Learned estimates of DFT results

| crystal | space group | case | method | E_vac − E_VBM [eV] |
|---|---|---|---|---|
| Be3As2MoO9 | P63/mmc | (11-20) surface, from the bulk band edges | ML-HSE06 | 7.38 |